Properties predicted by machine learning for possibly hypothetical materials:

C5H7N3O4 (space group Fmm2) was studied in ML-HSE06 hybrid DFT, where its estimated energy gap equals 4.7 eV.
Cs4F2Te5S (space group C2) was studied in ML-HSE06 hybrid DFT, where its estimated energy gap equals 1.4 eV.
Within ML-HSE06 hybrid DFT, C7H3HgO4Zn (space group Pna2_1) is found to have an estimated energy gap of 4.1 eV.
Within ML-GW (G0W0@r2SCAN), CdGeMoO6 (space group P3) is found to have an estimated energy gap of 3.9 eV.
NbLa2KO6 (space group P2_1/c) was studied in ML-HSE06 hybrid DFT, where its estimated energy gap equals 5.1 eV.
Ca2Gd4YSeS4F9 (space group P-1) was studied in ML-HSE06 hybrid DFT, where its estimated energy gap equals 3.0 eV.
Th2PuLi3K2CsTe9 (space group P1) was studied in ML-HSE06 hybrid DFT, where its estimated energy gap equals 0.9 eV.
Within ML-HSE06 hybrid DFT, InPd5CaP2 (space group P4/mmm) is found to have an estimated energy gap of 0.0 eV.